Values estimated by a neural network for real and hypothetical materials.

Q: What does ML-HSE06 + SOC give for the AlAsP (P content 31.25%)/Si0.40625Ge0.53125Sn0.0625 heterojunction (substrate: Ge(110)) (remark: this method failed a lab check)?
A: The electron barrier from the first layer into the second is 0.01 eV.

Q: What does ML-r²SCAN give for N8Ra2SrU3 [R3m, no. 160]?
A: The electron effective mass is 10.1 m_e.